formula  symmetry  case  functional  remark  result
PdSn9O20  C2/m  Sn and Pd on each other's sites, charge: 0  ML-r²SCAN  -  energy to exchange two nearby atoms -0.1 eV
orthorhombic U2TeSF2  C222  -  ML-r²SCAN  without LO-TO splitting  top optical phonon 325 cm⁻¹